Estimated by a model fitted to DFT

ML-estimated r2SCAN+rVV10 gives I-42m Cu2HgSiTe4(001) on Fm-3m K2S(111) a work of separation W_sep of 0.47 J m⁻².

ML-estimated r2SCAN+rVV10 predicts that HfSi2(010) (Cmcm) grown on LaAlO3(110) (Pm-3m) (remark: this method failed a lab check: work of separation) has a work of separation W_sep of 1.89 J m⁻².

ML-estimated r2SCAN+rVV10 gives the V-terminated SrVO3(001)–Pt3Sn(111) interface (remark: this method has passed no lab check, and failed one on pairs that react) a work of separation W_sep of 1.2 J m⁻².

ML-estimated r2SCAN+rVV10 predicts that Y3Ge4(001) (Cmcm) grown on Ti3InN(111) (Pm-3m) has a work of separation W_sep of 2.49 J m⁻².

ML-estimated r2SCAN+rVV10 predicts that Im-3m Ta(100) on Pm-3m TmAu(100) has a work of separation W_sep of 3.46 J m⁻².

ML-estimated r2SCAN+rVV10 predicts that TaN(10-11) (P-6m2) grown on MnIr(110) (P4/mmm) has a work of separation W_sep of 4.6 J m⁻².

ML-estimated r2SCAN+rVV10 gives Ag3AsS3(11-20) (R3c) grown on Cu2ZnSiTe4(001) (I-42m) a work of separation W_sep of 0.73 J m⁻².

ML-estimated r2SCAN+rVV10 predicts that Al2O3(01-12) (R-3c) grown on RhF3(01-12) (R-3c) has a work of separation W_sep of 1.84 J m⁻².

ML-estimated r2SCAN+rVV10 gives Yb(110) (Fm-3m) grown on AgCuS(110) (Cmcm) (remark: this method failed a lab check: work of separation) a work of separation W_sep of 2.31 J m⁻².

ML-estimated r2SCAN+rVV10 gives Ta2O5(100) (C2/c) grown on CaCO3(10-11) (R-3c) a work of separation W_sep of 1.13 J m⁻².

ML-estimated r2SCAN+rVV10 predicts that Al(111) on Si-ended W5Si3(110) (W5Si3 structure) (remark: this method has passed no lab check, and failed one on pairs that react) has a work of separation W_sep of 2.13 J m⁻².

ML-estimated r2SCAN+rVV10 predicts that Ag(110) (Fm-3m) grown on ZnGeAs2(101) (I-42d) (remark: this method failed a lab check: work of separation) has a work of separation W_sep of 1.08 J m⁻².

ML-estimated r2SCAN+rVV10 predicts that AuSn4(010) (Ccce) grown on Au(100) (Fm-3m) has a work of separation W_sep of 1.63 J m⁻².

ML-estimated r2SCAN+rVV10 gives PtSn2(111) (Fm-3m) grown on BP(110) (F-43m) (remark: this method failed a lab check: work of separation) a work of separation W_sep of 1.12 J m⁻².

ML-estimated r2SCAN+rVV10 gives VN(100) (Fm-3m) grown on RhTe(10-10) (P63/mmc) a work of separation W_sep of 0.77 J m⁻².

ML-estimated r2SCAN+rVV10 predicts that Pnma YF3(101) on R-3m Sr2NI(0001) has a work of separation W_sep of 0.5 J m⁻².